Estimated by a model fitted to DFT

Task: estimate the ML-r²SCAN+rVV10 result for the monoclinic TaAs$_{2}$(10$\bar{1}$)/trigonal Ti$_{3}$O(0001) interface.
Answer: work of separation 3.3 J/m²

Q: What does ML-r²SCAN+rVV10 give for the NaCl-type TbAs(100)/monoclinic HgCdO$_{2}$(100) interface (remark: this method failed a lab check: work of separation)?
A: The work of separation is 1.49 J/m².

Task: estimate the ML-r²SCAN+rVV10 result for the orthorhombic LaRh(010)/hexagonal ScB$_{2}$(10$\bar{1}$1) interface.
Answer: work of separation 2.2 J/m²

Q: What does ML-r²SCAN+rVV10 give for the cubic LiBr(100)/cubic Ca$_{3}$SnO(110) interface?
A: The work of separation is 0.47 J/m².

Q: What does ML-r²SCAN+rVV10 give for the trigonal HfS$_{2}$(0001)/TiO$_{2}$(101) (I4$_{1}$/amd) interface?
A: The work of separation is 0.27 J/m².

Q: What does ML-r²SCAN+rVV10 give for Fe(110) on a Si-terminated V$_{3}$Si(111) substrate (remark: this method has passed no lab check, and failed one on pairs that react)?
A: The work of separation is 4.25 J/m².

Task: estimate the ML-r²SCAN+rVV10 result for the hexagonal Hf$_{2}$S(10$\bar{1}$0)/trigonal AgScSe$_{2}$(10$\bar{1}$0) interface (remark: this method failed a lab check: work of separation).
Answer: work of separation 1.76 J/m²

Q: What does ML-r²SCAN+rVV10 give for the cubic YIr$_{2}$(110)/rhombohedral RhF$_{3}$(01$\bar{1}$2) interface (remark: this method failed a lab check: work of separation)?
A: The work of separation is 3.35 J/m².

Task: estimate the ML-r²SCAN+rVV10 result for the hexagonal Co(0001)/orthorhombic ScSi(111) interface.
Answer: work of separation 3.34 J/m²

Task: estimate the ML-r²SCAN+rVV10 result for Fm-3m Yb(100) on Pa-3 RuSe2(100) (remark: this method failed a lab check: work of separation).
Answer: work of separation 1.99 J/m²

Task: estimate the ML-r²SCAN+rVV10 result for the hexagonal Be(10$\bar{1}$1)/cubic NaBr(110) interface (remark: this method failed a lab check: work of separation).
Answer: work of separation 0.38 J/m²

Task: estimate the ML-r²SCAN+rVV10 result for the pyrochlore Bi$_{2}$Ir$_{2}$O$_{7}$(111)/rhombohedral PdCoO$_{2}$(0001) interface.
Answer: work of separation 3.26 J/m²

Q: What does ML-r²SCAN+rVV10 give for the hexagonal YSi$_{2}$(10$\bar{1}$0)/tetragonal Ti$_{5}$Te$_{4}$(100) interface?
A: The work of separation is 0.5 J/m².

Task: estimate the ML-r²SCAN+rVV10 result for the bcc Cr(111)/monoclinic Ta$_{2}$Te$_{3}$(20$\bar{1}$) interface.
Answer: work of separation 1.48 J/m²

Task: estimate the ML-r²SCAN+rVV10 result for F-43m BAs(110) on I41/amd ScPO4(100).
Answer: work of separation 0.28 J/m²

Task: estimate the ML-r²SCAN+rVV10 result for Ag(001) on N-ended Ti3AlN(001) (antiperovskite structure) (remark: this method has passed no lab check, and failed one on pairs that react).
Answer: work of separation 1.89 J/m²